Predictions of a model fitted to DFT for materials that may not exist:

crystal & method & remark & unrelaxed work of separation [J/m²] \\
\hline
SbRe/a-ZrO$_2$ interface & ML-r²SCAN & a learned potential made the glass & 0.2 \\
crystalline Mo$_3$ZrN$_4$/a-Al$_2$O$_3$ interface, with 2 O/nm² at the interface & ML-r²SCAN & a learned potential made the glass & 3.0 \\
crystalline Hf$_3$WC$_4$/a-HfO$_2$ interface & ML-r²SCAN & a learned potential made the glass & 2.1 \\
Ba$_3$Cd/a-Al$_2$O$_3$ interface & ML-r²SCAN & a learned potential made the glass & 2.4 \\
PtSi/a-ZrO$_2$ interface, with 4.5 O/nm² at the interface & ML-r²SCAN & a learned potential made the glass & 3.5 \\
Re$_3$Tl/a-SiO$_2$ interface & ML-r²SCAN & a learned potential made the glass & 0.2 \\
crystalline Ru$_3$W/a-ZrO$_2$ interface & ML-r²SCAN & a learned potential made the glass & 2.3 \\
Mn$_3$In/a-SiO$_2$ interface & ML-r²SCAN & a learned potential made the glass & 0.1 \\
crystalline ZrAlC2 on amorphous HfSiO4 with 2 O/nm² between them & ML-r²SCAN & a learned potential made the glass & 2.3 \\
crystalline HfTcC$_2$/a-ZrO$_2$ interface, with 2 O/nm² at the interface & ML-r²SCAN & a learned potential made the glass & 4.0 \\
crystalline W$_3$Mg/a-SiO$_2$ interface & ML-r²SCAN & a learned potential made the glass & 2.1 \\
crystalline Ru$_3$Ti/a-HfSiO$_4$ interface & ML-r²SCAN & a learned potential made the glass & 2.0 \\
CaV/a-HfSiO$_4$ interface & ML-r²SCAN & a learned potential made the glass & 2.6 \\
largely disordered PtCa/a-HfO$_2$ interface, with 7 O/nm² at the interface & ML-r²SCAN & a learned potential made the glass & 3.4 \\
YRh/a-HfO$_2$ interface & ML-r²SCAN & a learned potential made the glass & 3.1 \\
Sc3Os on amorphous Al2O3 with 4.5 O/nm² between them & ML-r²SCAN & a learned potential made the glass & 3.3 \\
crystalline Ca3ZrN4 on amorphous HfO2 with 7 O/nm² between them & ML-r²SCAN & a learned potential made the glass & 3.1 \\
crystalline Cu3Pd on amorphous HfSiO4 & ML-r²SCAN & a learned potential made the glass & 0.6 \\
largely disordered AuTl on amorphous ZrO2 with 7 O/nm² between them & ML-r²SCAN & a learned potential made the glass & 2.5 \\
W$_3$N/a-ZrO$_2$ interface & ML-r²SCAN & a learned potential made the glass & 2.7 \\
Y$_3$Cd/a-HfO$_2$ interface & ML-r²SCAN & a learned potential made the glass & 3.6 \\
crystalline NbTaC$_2$/a-ZrO$_2$ interface, with 2 O/nm² at the interface & ML-r²SCAN & a learned potential made the glass & 3.7 \\
crystalline Hf$_3$YC$_4$/a-HfO$_2$ interface, with 7 O/nm² at the interface & ML-r²SCAN & a learned potential made the glass & 2.7 \\
MoSr/a-ZrO$_2$ interface & ML-r²SCAN & a learned potential made the glass & 2.8 \\
CoRu on amorphous HfO2 & ML-r²SCAN & a learned potential made the glass & 2.0 \\
Re$_3$Zr/a-ZrO$_2$ interface, with 4.5 O/nm² at the interface & ML-r²SCAN & a learned potential made the glass & 3.9 \\
crystalline W$_3$Pt/a-HfSiO$_4$ interface & ML-r²SCAN & a learned potential made the glass & 1.9 \\
crystalline MoTaN2 on amorphous Al2O3 & ML-r²SCAN & a learned potential made the glass & 1.2 \\
Zn$_3$Mg/a-Al$_2$O$_3$ interface & ML-r²SCAN & a learned potential made the glass & 1.4 \\
Pt3Ru on amorphous HfO2 & ML-r²SCAN & a learned potential made the glass & 1.6 \\
Ti3Be on amorphous Al2O3 & ML-r²SCAN & a learned potential made the glass & 3.9 \\
crystalline IrAl/a-Al$_2$O$_3$ interface & ML-r²SCAN & a learned potential made the glass & 2.4 \\